AlAu2InPd2Ti2 in Pmmn; ML-r2SCAN; E_form -0.56 eV/atom
B(01-12) (R-3m) covered by NaTlO2(10-11) (R-3m); ML-r2SCAN+rVV10 with HSE06 band edges; valence band step from B to NaTlO2 -2.12 eV
P63/mmc Ta2AlC(0001) on F-43m GaN(110); ML-r2SCAN+rVV10 (remark: this method failed a lab check); work of separation W_sep 3.70 J m⁻²
Sr3Ru2Ge7 in Cmmm; ML-r2SCAN; bulk modulus 74 GPa
In0.3125Ga0.6875As/Al0.8125Ga0.1875As interface on GaAs(110); ML-HSE06 + SOC (remark: this method failed a lab check); conduction band step from In0.3125Ga0.6875As to Al0.8125Ga0.1875As 0.43 eV
B5InIr6 in C2/m; ML-PBEsol; ρ(300 K) 33.2 μΩ·cm
In4S4Si in Pa-3; ML-HSE06; high-frequency dielectric constant ε∞ 6.98
Y2O3 in C2/m, Y vacancy; ML-HSE06 (remark: further charges may be stable); (+1/0) charge transition level above the VBM 1.05 eV
TiN(100)/HfSe2 monolayer junction; ML-r2SCAN+rVV10; work per unit area to rigidly separate the interface 0.90 J m⁻²
OSSe3Te in Pc; ML-r2SCAN+rVV10; αV/3 at 300 K 19.6 ppm/°C
Al4Mg5Mo31 in P4/mmm; ML-r2SCAN; E_form -0.05 eV/atom
amorphous 59SiO2·26SrO·15ZnO; ML-r2SCAN+rVV10 (remark: a learned potential made the glass); volumetric mass density 3.33 g/cm^3
NaTaO3/Ca0.5Pb0.5ZrO3 interface on LaScO3(001); an ML model of a dielectric-dependent hybrid + SOC (remark: this method failed a lab check); valence band step from Ca0.5Pb0.5ZrO3 to NaTaO3 -1.00 eV
Mn6Ni16Si7 G-phase; ML-r2SCAN; E_form -0.48 eV/atom
CuGaGeTe4 in I-4; ML-r2SCAN+rVV10; effective mass of electrons 0.39 m0
NiCr2O7 in Pa-3, (100) surface; ML-r2SCAN+U; surface energy 0.37 J m⁻²
LaNbO6Ti in P-31c; ML-r2SCAN; rigidity modulus 58 GPa
Ga2Nd2O7Sr in P21/c; ML-r2SCAN; effective mass of electrons 0.47 m0
(Ca,Tm)Ox-inserted amorphous SiO2/HfO2 (inserted cations: 50% Ca, 50% Tm); ML-r2SCAN (remark: a learned potential made the glass; this method failed a lab check; the HfO2 is largely crystalline); ΔVT -0.597 V
Be64Ir in P-43m; ML-r2SCAN; E_form -0.05 eV/atom
Ce4La2O11 in C2/c; ML-r2SCAN; effective mass of electrons 33 m0
C5H6N6S4 in P-1, P on S's site, in the growth that favours it most; ML-r2SCAN with HSE06 band edges (remark: further charges may be stable); ΔHf (EF = E_VBM + Eg/2) 2.38 eV
amorphous 68.9ZrO2·13La2O3·18.1TiO2; ML-r2SCAN+rVV10 (remark: a learned potential made the glass); energy of formation -3.66 eV/atom
SrCuAs(10-10) (P63/mmc) covered by Ca4Al6O13(100) (I-43m); ML-r2SCAN+rVV10 with HSE06 band edges; valence band step from SrCuAs to Ca4Al6O13 -4.52 eV